The (0001) surface of Eu4CoTe8 in P-3m1 was studied in an ML model of the study of adsorption in HSE06+D4 (starting from r²SCAN's structures), where its HSE06+D4 adsorption energy of chlorine equals -0.13 eV.

Within ML-DFT (r2SCAN), PdMo$_{2}$MgSr$_{2}$O$_{10}$ in R$\bar{3}$, #148 is found to have an effective hole mass of 8.7 m0.

Ga$_{3}$Mn$_{5}$ in Pbam, #55 was studied in ML-DFT (r2SCAN), where its ω$_{p}$ equals 2.69 eV.

the FeLaGe$_{3}$ (100) surface in I4mm, #107 was studied in ML-DFT (r2SCAN), where its work function equals 3.91 eV.